Surrogate-model predictions

estimated r2SCAN predicts that vacancy-mediated Mg diffusion in SiC (F-43m) (3C, on Si's site, paired with a vacancy of Si, charge -1) has a migration enthalpy of 4.3 eV. ML-r2SCAN predicts that the Cd interstitial carrying total charge +2 in YOF (rhombohedral) has a migration barrier of 1.53 eV. ML-r2SCAN predicts that Cl atom at an interstitial site with charge +1 in bulk 2H-WS2 has a migration enthalpy of 0.86 eV. ML-estimated r2SCAN gives Ba migration by the interstitial mechanism in GaP (F-43m) (zinc-blende, charge +2) a migration enthalpy of 1.38 eV. ML-r2SCAN predicts that diffusing I interstitials carrying total charge -1 in β-Ga2O3 has a long-range migration barrier of 0.74 eV. ML-predicted r2SCAN predicts that Zr migration by the interstitial mechanism in SiGe (F-43m) (ordered zinc-blende, charge +2) has a long-range migration barrier of 1.98 eV. estimated HSE06 predicts that mobile interstitial Ga in the +1 charge state in Cu2O (Pn-3m) (cuprite) has an energy barrier for diffusion (excluding formation) of 0.57 eV. ML-estimated HSE06 gives the interstitial Zr atom carrying total charge +4 in ZnSe (zinc-blende) a kinetic barrier to long-range diffusion of 1.88 eV. estimated r2SCAN predicts that interstitially diffusing Cr carrying total charge -1 in silicon has a migration barrier of 0.84 eV. ML-estimated r2SCAN gives F on Te moving with a neighbouring V_Te [-1] in zinc-blende CdTe a rate-limiting migration barrier of 1.73 eV. ML-r2SCAN gives Al in interstitial configuration with charge +1 in ZnO (P63mc) (wurtzite) an activation energy for migration of 1.14 eV. estimated r2SCAN predicts that As_O + V_O complex carrying total charge +1 in TiO2 (P42/mnm) (rutile) has a long-range migration barrier of 2.03 eV. estimated HSE06 gives Ag_int with charge +2 in zinc-blende InP a kinetic barrier to long-range diffusion of 0.81 eV. ML-estimated r2SCAN gives vacancy-mediated Li_In (V_In partner), q = -5 in In2O3 (bixbyite) a hopping barrier for long-range diffusion of 1.69 eV. estimated r2SCAN predicts that substitutional Au on the C sublattice diffusing with a C vacancy carrying total charge -1 in C (Fd-3m) (diamond-cubic) has an energy barrier for diffusion (excluding formation) of 9.75 eV. surrogate r2SCAN predicts that migration of interstitial gallium in SiO2 (P3221) (α-quartz, charge +3) has a long-range migration barrier of 0.19 eV. estimated r2SCAN predicts that vacancy-mediated N_O (V_O partner) in charge state -1 in HfO2 (monoclinic) has an energy barrier for diffusion (excluding formation) of 3.07 eV. ML-predicted r2SCAN gives Se on the O site paired with a O vacancy, q = -2 in bixbyite Y2O3 a migration barrier of 3.21 eV. ML-predicted r2SCAN gives Se migration by the vacancy mechanism in Rh (Fm-3m) (fcc, on Rh's site, paired with a vacancy of Rh) an energy barrier for diffusion (excluding formation) of 1.51 eV. estimated r2SCAN predicts that Cd on interstitial sites in the +2 charge state in rutile SnO2 has a diffusion barrier of 0.15 eV. surrogate r2SCAN gives C_i with charge +2 in GeO2 (P42/mnm) (rutile) a kinetic barrier to long-range diffusion of 1.53 eV. ML-estimated HSE06 gives interstitial Ti, q = +4 in Si3N4 (P63/m) (β-phase) a migration enthalpy of 0.53 eV. ML-estimated r2SCAN gives vacancy-mediated chlorine diffusion in BeO (P63mc) (wurtzite, on O's site, paired with a vacancy of O, charge +1) an energy barrier for diffusion (excluding formation) of 5.02 eV. surrogate r2SCAN predicts that interstitially diffusing Sb in the +1 charge state in BAs (F-43m) (zinc-blende) has a migration barrier of 1.82 eV. ML-predicted r2SCAN predicts that Sb_int with charge +3 in YF3 (Pnma) (orthorhombic) has a migration energy of 1.7 eV. ML-predicted r2SCAN predicts that the Bi interstitial in the +3 charge state in Al2O3 (corundum) has a migration enthalpy of 2.87 eV. ML-predicted r2SCAN gives Ta substituting Pt and migrating via a Pt vacancy in fcc Pt a migration barrier of 1.46 eV. estimated HSE06 predicts that Cr(i) in the +1 charge state in zinc-blende ZnTe has a hopping barrier for long-range diffusion of 0.54 eV. ML-estimated HSE06 predicts that In migration by the interstitial mechanism in ZrO2 (P42/nmc) (tetragonal, charge +1) has a kinetic barrier to long-range diffusion of 1.37 eV. estimated r2SCAN predicts that Sr_i in the +2 charge state in GaN (P63mc) (wurtzite) has a migration barrier of 1.08 eV.